Estimates, from a fitted model

# ML-estimated elastic constant c44 [GPa]; ML-estimated average atomic volume [Å^3]; ML-estimated formation enthalpy [eV/atom]; ML-estimated Young modulus [GPa]; ML-estimated thermal conductivity [W/mK]
Mo3Sb4.5Te2.5: 71 22.9 -0.19 145 3.42
ScSe2Te2Tl5: 17.5 29.7 -0.63 40.7 0.425
Br6Cs2Mo: 7.8 34.0 -1.39 16.0 0.67
In0.91Sn0.09: 8.7 26.0 -0.06 20.8 35.8
F3RbSr: 16.3 20.1 -3.67 55 2.37
Mo0.67V0.33: 70 15.03 -0.07 234 104
Br15Cs3Pb3PdRb2: 6.5 36.4 -1.31 15.5 0.285
Li0.7Na0.3YF4: 36.8 12.11 -4.03 87 4.17
CaO0.25S0.75: 42.9 20.7 -2.61 106 8.0
Nb0.55W0.45: 68 16.90 -0.06 216 97
Be0.95Pt0.05: 136 8.40 -0.13 267 51
S7Tb2Ti2: 44.0 19.76 -1.86 102 0.96
Im-3 O12SrZn3Zr4: 84 12.01 -3.15 211 2.42
Sr6Co7O15: 46.6 13.35 -2.08 123 3.07
F12MgSn4: 15.0 16.06 -2.69 37.0 1.19
Au0.9Cr0.1: 39.7 16.74 -0.01 83 40.5
Ag0.99Na0.01I: 4.41 34.0 -0.32 14.8 0.273
C2HoIr2N: 49.8 12.90 -0.46 218 11.5
Cs3P: 4.11 43.2 -0.39 13.6 0.492
La7Ta3: 19.1 30.8 0.06 49.8 4.07
AlSe: 9.1 24.3 -0.98 45.1 14.3
Au4Ca3OsSn3: 33.2 21.5 -0.53 81 11.9
Fe0.64Mn0.36: 122 12.18 -0.02 200 16.9
Rb3SmCl6: 5.9 35.6 -2.41 19.7 0.82